{"formula": "Ba4Sm2Co4O13", "sg": "P21", "case": "(001)-oriented surface", "xc": "ML-DFT-r2SCAN", "surface energy per unit area [J/m²]": 0.90}